Approximate values from a learned model for possibly hypothetical materials (not first-principles results):

compound  space group  method  result
BaAu2F12  P-4m2  ML-r2SCAN+rVV10  hole effective mass 5.6 m₀
C12H18O2S  C2  ML-r2SCAN+rVV10  hole effective mass 10.0 m₀
C12H10MgO5S  C2/c  ML-r2SCAN+rVV10  hole effective mass 6.7 m₀
Sn4Mo2H4O5  I-42m  ML-r2SCAN+rVV10  hole effective mass 1.52 m₀
Mo3Mg2CaF24  P3  ML-r2SCAN+rVV10  hole effective mass 37 m₀
MnK2H9  P-62m  ML-r²SCAN  hole effective mass 9.3 m₀
OsFr3O4  I4/mmm  ML-r²SCAN  hole effective mass 13.7 m₀
CdK2RbH5  I4/mcm  ML-r²SCAN  hole effective mass 1.38 m₀
Tl2MnBr6  Fm-3m  ML-r2SCAN+rVV10  hole effective mass 1.10 m₀
TcLi2Br6  R-3  ML-r2SCAN+rVV10  hole effective mass 2.63 m₀
AlGaSrTe4  P4/nbm  ML-r²SCAN  hole effective mass 0.64 m₀
Sr3Ga2O6  C2/c  ML-r²SCAN  hole effective mass 4.0 m₀
Sc2CaTe4  Cmcm  ML-HSE06 with spin-orbit coupling where it matters, averaged at 300 K, over all directions  HSE06 mean hole effective mass mh* 0.39 m₀
BaSrNdNbO6  P-1  ML-r²SCAN  hole effective mass 4.6 m₀
CaAc2H8  Immm  ML-r²SCAN  hole effective mass 0.60 m₀
MgSb2TeSe3  C2/m  ML-r2SCAN+rVV10, without spin-orbit coupling, averaged at 300 K, over all directions  average effective mass of holes 0.46 m₀